formula & symmetry & system & theory & remark & result \\
\hline
amorphous 36.8Ta$_2$O$_5$·28.6ZrO$_2$·13.5Y$_2$O$_3$·21.1ZnO & - & - & ML-r2SCAN+rVV10 & a learned potential made the glass & elastic modulus 108 GPa \\
ordered Sc$_{0.25}$Al$_{0.75}$N & Cm & Cu atom occupying an Al lattice site & an ML model of the study of a defect (r2SCAN, against HSE06's band edges) & further charges may be stable & defect formation energy at mid-gap under the most favorable growth conditions 3.07 eV \\
As$_2$GaSc$_6$Se$_3$ & C2/m & - & ML-DFT-r2SCAN & - & formation energy from the elements -1.58 eV/atom \\
a-Al$_{0.38}$Si$_{0.33}$Ba$_{0.29}$O$_{1.182}$N$_{0.225}$ & - & - & ML-r2SCAN+rVV10 & a learned potential made the glass & elastic modulus 77 GPa \\
amorphous Zn2Y2O5 on GaN & - & - & ML-r2SCAN with hybrid band edges & a learned potential made the glass; this method failed a lab check & electron tunneling barrier 0.37 eV \\
AuNi$_2$PSc & P$\bar{3}$m1 & (10$\bar{1}$0)-oriented surface & ML-DFT-r2SCAN & - & WF 4.26 eV \\
In0.375Al0.625P/Al0.0625Ga0.9375As on InAs(001) & - & - & ML-HSE06 + SOC & this method failed a lab check & band offset VBM(In$_{0.375}$Al$_{0.625}$P) − VBM(Al$_{0.0625}$Ga$_{0.9375}$As) -0.61 eV \\
CoO$_4$V & Cc & - & ML-r2SCAN+U & - & hole effective mass m$_h$* 4.2 m0 \\
Sb (01$\bar{1}$2)/1L WSSe (Se side down) junction & - & - & ML-r2SCAN+rVV10 & - & energy per unit area to separate the interface into unrelaxed slabs 0.35 J/m² \\
Ba2Pd4GaSb3 & P-4m2 & - & ML-DFT-r2SCAN & - & formation energy from the elements -0.84 eV/atom \\
GeO$_6$Pb$_2$Zn & Ima2 & - & ML-r2SCAN+U & - & K$_0$ 122 GPa \\
amorphous 48.1Al$_2$O$_3$·51.9ZrO$_2$ & - & - & ML-r2SCAN+rVV10 & a learned potential made the glass & per-atom formation energy -3.39 eV/atom \\
La2Au4SnBi & R-3 & - & ML-DFT-r2SCAN & - & plasma energy ħω_p 3.18 eV \\
Tl2Sc2HfTe6 & C2/m & - & ML-r2SCAN+rVV10 & - & K$_0$ 30.8 GPa \\
BaBe3 & P63/mmc & - & ML-DFT-r2SCAN & - & formation energy from the elements 0.20 eV/atom \\
As (01$\bar{1}$2)/1L Bi$_2$Te$_3$ junction & - & - & ML-r2SCAN+rVV10 & - & energy per unit area to separate the interface into unrelaxed slabs 0.33 J/m² \\
YThGe2 & C2/c & (13-3) surface & ML-RPBE & - & ΔE_C (RPBE) 2.35 eV \\
amorphous Nb89Ba11 oxynitride with 38% N & - & - & ML-r2SCAN+rVV10 & a learned potential made the glass & elastic modulus 103 GPa \\
C17H15BrO3 & P-1 & O migration by the vacancy mechanism, charge: -2, path: the easiest & ML-r2SCAN on a learned potential's paths & - & diffusion barrier 1.09 eV \\
KLa$_2$NaO$_8$V$_2$ & P4/nmm & (102)-oriented surface & ML-DFT-r2SCAN & - & ionization energy 2.94 eV \\
amorphous ZrO$_2$ covered by W$_3$Bi, interfacial oxygen 7 nm⁻² & - & - & ML-DFT-r2SCAN & a learned potential made the glass & work per unit area to separate the interface without relaxation 1.91 J/m² \\
ordered Ga$_{0.25}$Al$_{0.75}$As & R3m & Al antisite on the As site & ML-r2SCAN+rVV10 with HSE06 band edges & further charges may be stable & (-/0) level relative to the valence band maximum 0.81 eV \\
Ru (ruthenium metal) & P6$_3$/mmc & antimony dissolved at low concentration & ML-DFT-r2SCAN & - & enthalpy of dissolution of the solute from its elemental form 1.01 eV \\
Pa$\bar{3}$ PtAs$_2$ (100)/Fm$\bar{3}$m Li$_2$S (110) stack & - & - & ML-r2SCAN+rVV10 & this method failed a lab check & work of separation (WoS) 0.66 J/m² \\